Estimated by a model fitted to DFT

| Formula | Symmetry | Case | Functional | Remark | Result |
|---|---|---|---|---|---|
| sapphire (Al2O3) | - | nearest-neighbor N_O–Be_i pair | ML-HSE06 | - | E_bind for N_O^+3 + Be_i^+2 ⇌ (N_O-Be_i)^+5 (isolated defects minus complex) -1.77 eV |
| hexagonal La2O3 | P-3m1, trigonal | nearest-neighbor W_La–Li_i pair | ML-HSE06 | - | E_bind for W_La^-1 + Li_i^+1 ⇌ (W_La-Li_i)^0 (isolated defects minus complex) 0.54 eV |
| rutile GeO2 | P42/mnm | C on O's site next to Ta on Ge's site | estimated HSE06 | - | E_bind for neutral pair from neutral constituents (isolated defects minus complex) 1.92 eV |
| Ti | P63/mmc | Ca migration by the vacancy mechanism, hcp, on Ti's site, paired with a vacancy of Ti | estimated r²SCAN | - | migration barrier 0.95 eV |
| wurtzite GaN | P63mc | Ti on Ga's site next to Zr on Ga's site | ML-estimated HSE06 | - | E_bind for Fermi energy at the conduction band edge (isolated defects minus complex) 0.18 eV |
| ordered Hf0.5Zr0.5O2 | Pc, monoclinic | nearest-neighbor C_Hf–Sb_Zr pair, ordered alloy phase | estimated HSE06 | - | E_bind for C_Hf^0 + Sb_Zr^+1 ⇌ (C_Hf-Sb_Zr)^+1 (isolated defects minus complex) 0.67 eV |
| fcc Ag | - | Va_Ag-mediated Re_Ag diffusion | ML-predicted r²SCAN | - | migration barrier 1.02 eV |
| diamond-cubic Ge | - | nearest-neighbor In_Ge–Ni_i pair | ML-predicted HSE06 | shallow levels aren't counted | ε(0/−1) − E_v 0.31 eV |